Crystal, Theory, Remark, Average bond length [angstrom]
"non-crystalline Sn–Si–As (38 at.% Sn, 23 at.% Si and 39 at.% As)", ML-r2SCAN+rVV10, a learned potential made the glass, 2.622
amorphous Si67Al33 oxynitride with 34% N, ML-r2SCAN+rVV10, a learned potential made the glass, 1.727
"non-crystalline Ge–P–Te (28 at.% Ge, 6 at.% P and 66 at.% Te)", ML-r2SCAN+rVV10, a learned potential made the glass, 2.657
"non-crystalline Ge–Te–Se (22 at.% Ge, 73 at.% Te and 5 at.% Se)", ML-r2SCAN+rVV10, a learned potential made the glass, 2.681
a-Mo–Zr (56 at.% Mo and 44 at.% Zr), ML-r2SCAN, a learned potential made the glass, 3.044
non-crystalline TaHfZrOx (Ta:Hf:Zr = 45:44:11), ML-r2SCAN+rVV10, a learned potential made the glass, 2.053
amorphous Si49Y26Al25 oxynitride with 14% N, ML-r2SCAN+rVV10, a learned potential made the glass, 1.932
"a-Co–W–B (62 at.% Co, 9 at.% W and 29 at.% B)", ML-r2SCAN, a learned potential made the glass, 2.387
amorphous Hf80Al20 oxynitride with 44% N, ML-r2SCAN+rVV10, a learned potential made the glass, 2.088
"non-crystalline Ga–Ge–Sb–Se (24 at.% Ga, 6 at.% Ge, 6 at.% Sb and 64 at.% Se)", ML-r2SCAN+rVV10, a learned potential made the glass, 2.458
non-crystalline LaSiMgOx (La:Si:Mg = 49:46:5), ML-r2SCAN+rVV10, a learned potential made the glass, 2.214
non-crystalline Zn–Se (46 at.% Zn and 54 at.% Se), ML-r2SCAN+rVV10, a learned potential made the glass, 2.408
"non-crystalline Si-Al-Ba-O-N (cation ratio Si:Al:Ba = 47:39:14, N/(N+O) = 0.22)", ML-r2SCAN+rVV10, a learned potential made the glass, 2.005
amorphous Sc7Se61As32, ML-r2SCAN+rVV10, a learned potential made the glass, 2.433
non-crystalline TiGaGeOx (Ti:Ga:Ge = 65:23:12), ML-r2SCAN+rVV10, a learned potential made the glass, 1.913
non-crystalline InSnWZrOx (In:Sn:W:Zr = 38:38:14:10), ML-r2SCAN+rVV10, a learned potential made the glass, 2.081
"non-crystalline Sb–Te–Se (7 at.% Sb, 13 at.% Te and 80 at.% Se)", ML-r2SCAN+rVV10, a learned potential made the glass, 2.487
non-crystalline LaMgOx (La:Mg = 81:19), ML-r2SCAN+rVV10, a learned potential made the glass, 2.389
non-crystalline Si7C3 (2.321 g/cc), ML-r2SCAN+rVV10, a learned potential made the glass, 2.111
"non-crystalline Ti–Si–Se–S (8 at.% Ti, 31 at.% Si, 24 at.% Se and 37 at.% S)", ML-r2SCAN+rVV10, a learned potential made the glass, 2.237
non-crystalline GaBSnGeOx (Ga:B:Sn:Ge = 33:31:20:16), ML-r2SCAN+rVV10, a learned potential made the glass, 1.813
non-crystalline TaSiHfOx (Ta:Si:Hf = 47:35:18), ML-r2SCAN+rVV10, a learned potential made the glass, 1.880
amorphous B64Si22Al14 oxide, ML-r2SCAN+rVV10, a learned potential made the glass, 1.494
non-crystalline HfPbGaOx (Hf:Pb:Ga = 60:31:9), ML-r2SCAN+rVV10, a learned potential made the glass, 2.190
non-crystalline AlTiLaWOx (Al:Ti:La:W = 53:18:17:12), ML-r2SCAN+rVV10, a learned potential made the glass, 2.011
amorphous K35Te35Se30, ML-r2SCAN+rVV10, a learned potential made the glass, 2.809
non-crystalline TiTaSiOx (Ti:Ta:Si = 45:33:22), ML-r2SCAN+rVV10, a learned potential made the glass, 1.872
amorphous Ge20Se29Te43S8, ML-r2SCAN+rVV10, a learned potential made the glass, 2.524
"non-crystalline Si-Ge-O-N (cation ratio Si:Ge = 87:13, N/(N+O) = 0.62)", ML-r2SCAN+rVV10, a learned potential made the glass, 1.731
"non-crystalline Ga–As–Sb–S (11 at.% Ga, 36 at.% As, 11 at.% Sb and 42 at.% S)", ML-r2SCAN+rVV10, a learned potential made the glass, 2.405
"non-crystalline Sc–Ge–Sb–Se (13 at.% Sc, 10 at.% Ge, 16 at.% Sb and 61 at.% Se)", ML-r2SCAN+rVV10, a learned potential made the glass, 2.527
"non-crystalline W–Mo–B (42 at.% W, 13 at.% Mo and 45 at.% B)", ML-r2SCAN, a learned potential made the glass, 2.533